Estimates, from a fitted model

For each compound: ML-estimated ionization energy IE [electron volts]; ML-estimated band gap [electron-volts]; ML-estimated heat of formation [eV/atom]
Sr0.97Ba0.03O = 4.54 5.58 -3.05
Ge2O8SnSr2 = 6.99 4.42 -2.49
BaBe2P2 = 3.88 1.17 -0.85
Cl2Ge = 7.17 4.09 -0.91
CH6NSnF3 = 7.38 4.84 -0.97
Fe4O9Si2Zn = 5.19 3.19 -2.16
I2Pt = 5.74 1.66 -0.16
Gd3O7Sb = 6.84 4.71 -3.24
Cd6HgP6Sn = 5.08 0.85 -0.17
CH5N2SnCl3 = 6.83 3.42 -0.49
NiAsSe3 = 5.77 0.89 -0.26
Ge2OSe = 5.49 1.57 -0.73
HfO1.2Se0.8 = 6.57 2.63 -2.93
F20Sc2Sr4Te3 = 7.32 4.22 -3.31
orthorhombic Sn0.9Pb0.1Cl2 (Pnma) = 6.78 3.72 -1.11
Zn0.74Sn1.26N2 = 5.74 1.36 -0.09